Approximate values from a learned model:

We ran ML-r2SCAN with HSE06 band edges on LaPt2 on InAlAs2(110) (remark: this method failed a lab check) and found that its electron Schottky barrier is 0.47 eV. We ran an ML model of a learned potential on Ta0.52Si0.48O2.26 glass and found that its ρ is 4.59 g/cm³. We ran ML-r2SCAN+rVV10 with HSE06 band edges on Bi2O3(−101) with a Mo(110) overlayer and found that its electron Schottky barrier is 1.19 eV. When an aluminum antisite on the yttrium site in YAl3(GdO3)4 in R32 (in the growth limit that most favours this defect) is calculated with ML-r2SCAN with HSE06 band edges (remark: further charges may be stable), the formation energy with the Fermi level at midgap is 1.70 eV. We ran ML-r2SCAN+rVV10 on Al3Sc(111) on BaF2(111) (fluorite structure) (remark: this method failed a lab check) and found that its separation work is 0.55 J/m2. When TaN-terminated ε-TaN-structured TaN(11−21) with a Pd(001) overlayer is calculated with ML-r2SCAN+rVV10 (remark: this method failed a lab check), the separation work is 3.64 J/m2. We ran ML-HSE06+SOC on an In0.875Al0.125As0.25P0.75/AlAs heterostructure, pseudomorphic on InP(001) (remark: this method failed a lab check) and found that its valence band offset of In0.875Al0.125As0.25P0.75 with respect to AlAs is 0.01 eV. We ran ML-r2SCAN on BaSrCa6Mg25Pd2 in R-3m and found that its formation energy is -0.14 eV/atom. We ran ML-r2SCAN on Ga0.32Si0.12Se0.56 glass (remark: a learned potential made the glass) and found that its static dielectric constant is 10.8. We ran ML-r2SCAN on ScCuSi4 in I4/mmm and found that its resistivity ρ at 300 K is 16.7 μΩ cm. When Yb3Si5 on ZnO(000-1) is calculated with ML-r2SCAN, the interfacial energy γ is -3.28 J/m2. We ran ML-r2SCAN+rVV10 on silicon aluminum oxynitride glass (Al/(Si+Al) = 0.18, N/(N+O) = 0.44) (remark: a learned potential made the glass) and found that its energy of formation ΔE_f is -2.06 eV/atom. When Hf0.5Zr0.26Ga0.24O1.88 glass is calculated with ML-r2SCAN with HSE06's shift (remark: a learned potential made the glass; this method failed a lab check), the estimated Tauc gap is 5.24 eV. When GeAl2Te4 in P-31c is calculated with ML-HSE06, the formation energy is -0.36 eV/atom. When MnInAlS4 in I-4 is calculated with ML-r2SCAN (remark: without LO-TO splitting), the ω_max(Γ) is 426 1/cm. When monolayer Sb2Te3 on TiTe2 is calculated with ML-r2SCAN+rVV10, the ideal work of separation (unrelaxed) is 0.26 J/m2. We ran ML-r2SCAN+rVV10 on SrO-terminated SrTiO3(001) with an Ir(001) overlayer (remark: this method failed a lab check) and found that its separation work is 1.24 J/m2. When Sb2S3(100)/Sc2S3(001) is calculated with ML-r2SCAN+rVV10 with HSE06 band edges, the valence band offset of Sb2S3 with respect to Sc2S3 is -0.13 eV. When In solute in hcp Co at 650 K is calculated with ML-r2SCAN, the intergranular segregation free energy is -0.59 eV. When a silicon atom occupying an aluminum lattice site in AgCuAl2O4 in P-6m2 (in the growth limit that most favours this defect) is calculated with ML-r2SCAN with HSE06 band edges (remark: further charges may be stable), the formation energy with the Fermi level at midgap is 1.80 eV. We ran ML-r2SCAN on the FeN2Pd(100) surface in P42/mmc and found that its WF is 4.98 eV. When a promethium atom occupying a zinc lattice site in Zn2SnS4 in I-4 is calculated with an ML model of the study of a defect (r2SCAN, against HSE06's band edges, with one trapped carrier's self-interaction removed) (remark: further charges may be stable), the defect formation energy E_f (E_F at midgap, most favorable chemical potentials) is 1.48 eV. When MgMnO2 in Cc (300 K) is calculated with ML-r2SCAN+U, the isotopically pure lattice thermal conductivity is 18.7 W/(m K). We ran ML-PBEsol on CaCo2Ga in Fm-3m and found that its resistivity ρ at 300 K is 36.1 μΩ cm. We ran ML-r2SCAN+rVV10 with HSE06 band edges on Zr on Y's site in YSc2In3Se6 in C2/m (remark: further charges may be stable) and found that its charge-state transition level (+/0) referenced to the VBM is 0.31 eV. We ran ML-r2SCAN+rVV10 on the (0001) surface of Sn2S in P-3m1 and found that its WF is 4.51 eV. We ran ML-HSE06 on a gallium antisite on the antimony site in GaAlSb2 in I-42d (remark: further charges may be stable) and found that its charge-state transition level (+/0) referenced to the VBM is 0.07 eV. When the Si2FeCu(001) surface in P4/mmm is calculated with ML-r2SCAN, the WF is 4.58 eV. When amorphous Sn36Hf34Se30 is calculated with ML-r2SCAN+rVV10 (remark: a learned potential made the glass), the elastic modulus is 60 GPa. We ran ML-r2SCAN+rVV10 on BaS(100) deposited on Zr2Ni(101) (remark: this method failed a lab check) and found that its ideal work of separation (W_sep) is 1.32 J/m2. When the ScTa2Ga4(112) surface in I4/mmm is calculated with ML-r2SCAN, the WF is 4.16 eV. When amorphous Ti65B26Si9 is calculated with ML-r2SCAN (remark: a learned potential made the glass), the ρ is 4.43 g/cm³.